Estimates for ideal, clean interfaces

## Pu2C3-type Y2C3 (100) on cubic SrS (100)
ML-predicted r2SCAN+rVV10 results
remark: this method failed a lab check: work of separation
work of separation: 0.78 J/m²